Predictions of a model fitted to DFT for real and hypothetical materials:

compound  symmetry  functional  effective mass of electrons [m₀]
Sr2CrNbO6  Fm-3m  ML-r2SCAN+U  0.7
Tl3Sc2NpS6  C2/m  ML-r2SCAN+rVV10  1.2
Rb₂ThBr₅Cl  #107  ML-r2SCAN+rVV10  8
Ga₂SnBr₆  #146  ML-r2SCAN+rVV10  0.9
KSrC₃O₃N₃  #15  ML-r²SCAN  3
BaMgVF₆  #60  ML-r2SCAN+U  0.5
O₆H₈N₁₂Zn  #2  ML-r2SCAN+rVV10  11
RbAgLi₆Si₂O₈  #12  ML-r²SCAN  0.7